Approximate values from a learned model for possibly hypothetical materials

Q: What does ML-r2SCAN meta-GGA give for rhombohedral Ag₄Cu₈Y₅ (R3̄m, No. 166)?
A: The normalized volume derivative of the magnetic moment, (V/M)(dM/dV) is 0.31.

Task: estimate the ML-r2SCAN meta-GGA result for Cu2Zn11O13 (C2/m).
Answer: normalized volume derivative of the magnetic moment, (V/M)(dM/dV) 0.11